Estimates, from a fitted model

For each compound: ML-estimated enthalpy of formation [eV atom⁻¹]; ML-estimated volume per atom [Å³]; ML-estimated Knoop hardness [GPa]; ML-estimated melting temperature [K]; ML-estimated Debye temperature θ_D [kelvin]
Fe3O3(VO4) = -1.89, 11.89, 6.7, 1484, 497
MoC (molybdenum monocarbide) = -0.19, 10.25, 23.0, 2913, 756
Eu3InCl12 = -2.15, 26.1, 1.32, 799, 188
Au0.84In0.16 = -0.07, 17.49, 1.77, 1022, 149
Zn6Si3SnO14 = -2.36, 11.97, 6.5, 1632, 448
Er2TeS2 = -2.07, 27.6, 2.88, 1898, 220
rhombohedral Dy6CrO12 (R-3) = -3.51, 13.50, 9.4, 2107, 398
H2Bi = 0.20, 17.15, 1.13, 379, 153
RbSi3 = -0.08, 25.9, 3.42, 1026, 304
AgO7SbSe2 = -1.03, 14.17, 3.20, 894, 304
AlAu3O6 = -0.86, 11.99, 8.5, 1249, 324
NaHSe (sodium hydroselenide) = -0.70, 20.2, 0.81, 596, 204
Ti2Fe3Ge = -0.48, 13.19, 11.3, 1746, 458
RuPt2 = 0.01, 14.53, 1.32, 2080, 356
GdCu66 = -0.03, 12.15, 2.91, 1306, 336